- Pm-3m SrTiO₃(110)/Pn-3m Ag₂O(100): ML-r²SCAN+rVV10 (remark: this method failed a lab check) W_sep 1.27 J/m^2
- R-3m KLaTe₂(10-14)/Pn-3m SiC₂N₄(110): ML-r²SCAN+rVV10 (remark: this method failed a lab check) W_sep 0.42 J/m^2
- Pm-3m RuAl(110) on Ia-3 In2O3(100): ML-r²SCAN+rVV10 (remark: this method failed a lab check) W_sep 2.16 J/m^2
- Im-3m V(111)/P2₁3 PdGa(100), fit 2: ML-r²SCAN+rVV10 (remark: this method failed a lab check) W_sep 3.78 J/m^2